Task: estimate the ML-DFT-r2SCAN result for DyScSb2 (R-3m).
Answer: electron-phonon resistivity at 300 K 20.2 micro-ohm cm

Task: estimate the ML-DFT-PBEsol result for La2Cu3Si5 (Ibam).
Answer: electron-phonon resistivity at 300 K 23.6 micro-ohm cm